Output of a DFT surrogate for real and hypothetical materials:

Formula, Symmetry, Case, Functional, Work function φ [eV]
PuCrCo2Pd2, P3, (2-1-11) surface, ML-r2SCAN meta-GGA, 3.87
C3 Nb2 Ru2, C2/m, (3 1 -1)-oriented surface, ML-r2SCAN meta-GGA, 4.13